Estimates for ideal, clean interfaces

LuIr2(100) (Fd-3m) with a Nb(100) (Im-3m) overlayer; ML-predicted r2SCAN+rVV10; work of interfacial separation: 5.17 J/m2